# Predictions of a model fitted to DFT for materials that may not exist (not simulated directly)

[ML-r²SCAN] amorphous In0.77Ga0.17Zn0.06O1.47 (remark: a learned potential made the glass): DC dielectric constant = 15.4
[ML-r²SCAN] triclinic CsMgInF11 in #2: shear modulus G = 8.3 GPa
[an ML model of a learned potential] amorphous Ga21Si79: density = 4.00 g/cc
[ML-r²SCAN] tetragonal Sr2Ag6As5(1 0 7) surface in #139: γ_surf = 0.52 J m⁻²
[ML-r²SCAN] monoclinic Sc4CSe in #15: estimated band gap = 0.00 eV
[ML-r2SCAN+rVV10 with HSE06 band edges] tetragonal Ga2SiS in #122, Ir-for-Si substitution, in the growth limit that most favours this defect (remark: further charges may be stable): formation energy with the Fermi level at midgap = 2.66 eV
[ML-PBEsol] orthorhombic Co7C3 in #62: shear modulus G = 103 GPa
[ML-HSE06 with spin–orbit coupling] interface of In0.1875Al0.125Ga0.6875Sb with InxGa1−xAs (x = 0.375) grown on AlAs(001) (remark: this method failed a lab check): barrier height for electrons going from In0.1875Al0.125Ga0.6875Sb to In0.375Ga0.625As = -0.41 eV
[ML-r2SCAN+U] Al9V3Ga2Fe6O30 in C2: effective mass of electrons = 19.2 m_0
[an ML model of a dielectric-dependent hybrid with spin–orbit coupling] interface of β-Al1.25In0.25Ga0.5O3 with β-AlxIn1−xGaO3 (x = 0.75) grown on β-Ga2O3(010) (remark: this method failed a lab check): barrier height for holes going from β-Al1.25In0.25Ga0.5O3 to β-Al0.75In0.25GaO3 = -0.16 eV
[ML-r²SCAN] rhombohedral CdGa4As4Se in #160: static k value = 13.5
[ML-r²SCAN] LaFeO3 in C2221, (012) surface: γ_surf = 1.18 J m⁻²
[ML-r²SCAN] CdHCl in P4/nmm: enthalpy of formation = -0.61 eV per atom
[ML-r2SCAN+rVV10] amorphous La–Ta–Hf–O (17.9 at.% La, 11.7 at.% Ta, 4.8 at.% Hf and 65.6 at.% O) (remark: a learned potential made the glass): density = 7.34 g/cc
[ML-r2SCAN with HSE06 band edges] monoclinic ScGa3N4 in #8, antisite Ga on the N sublattice (remark: further charges may be stable): transition level ε(0/−) measured from the VBM = 2.53 eV
[ML-r²SCAN] hexagonal Mg3CuPd2In3 in #189: shear modulus G = 33.0 GPa
[ML-r2SCAN with hybrid band edges] amorphous Ga0.9La0.1O1.09N0.27/GaN insulator-semiconductor interface (remark: a learned potential made the glass; this method failed a lab check): electron tunneling barrier = 0.43 eV
[an ML model of the study of adsorption in HSE06+D4 (starting from r2SCAN+rVV10's structures)] Tb3InS6 in Pnnm, (110) surface: adsorption energy ΔE_S calculated with HSE06+D4 = -0.36 eV
[ML-r2SCAN+rVV10 with HSE06 band edges] NaBr(100)/rhombohedral Ga2O3(01-12) heterojunction: barrier height for holes going from NaBr to Ga2O3 = 0.46 eV
[ML-r²SCAN] amorphous Ta0.33W0.32La0.27Si0.08O2.35 (remark: a learned potential made the glass): DC dielectric constant = 14.1
[ML-r2SCAN with HSE06 band edges] Cu2MgSiTeSe3 in Cm, Be on Mg's site (remark: further charges may be stable): transition level ε(+/0) measured from the VBM = 0.01 eV
[ML-r²SCAN] MgZr3Ti in C2/m: bulk modulus B0 = 80 GPa
[ML-HSE06 with spin–orbit coupling] GaSb/CdTe on Zn0.5Cd0.5Te(001) (remark: this method failed a lab check): barrier height for electrons going from GaSb to CdTe = 0.22 eV
[ML-r²SCAN] rhombohedral Sr6Zn4B3Rh8 in #166: Drude plasma frequency = 2.54 eV